Machine-learning estimates, not calculations

ML-predicted r2SCAN+rVV10 predicts that cubic Pd(100)/cubic PtIn2(111) has a work of separation of 2.7 J/m².
ML-predicted r2SCAN+rVV10 predicts that hexagonal MoP(10-11)/tetragonal Co2B(101) has a work of separation of 4 J/m².
ML-predicted r2SCAN+rVV10 predicts that tetragonal PdHg(111)/cubic Ir2P(100) has a work of separation of 3.1 J/m².
ML-predicted r2SCAN+rVV10 gives Pnma YAlO3(001) on Ama2 Sr2SnS4(100) a work of separation of 0.6 J/m².
ML-predicted r2SCAN+rVV10 predicts that rhombohedral Al2O3(0001)/rhombohedral CaGa2As2(10-14) has a work of separation of 1.4 J/m².
ML-predicted r2SCAN+rVV10 gives cubic ScAl3(111)/tetragonal NbAs(001) a work of separation of 3.6 J/m².
ML-predicted r2SCAN+rVV10 gives hexagonal Ti(10-10)/cubic Cr(100) a work of separation of 3.6 J/m².
ML-predicted r2SCAN+rVV10 predicts that Pt(001) on Mo2C(110) (ζ-Fe2N structure) (remark: this method has passed no lab check, and failed one on pairs that react) has a work of separation of 4.7 J/m².